Approximate values from a learned model for known or invented materials (not simulated directly)

With ML-r²SCAN, we obtain for Ta5Nb4Ni12Pd2 [P3m1] an estimated E$_{gap}$ of 0.00 eV.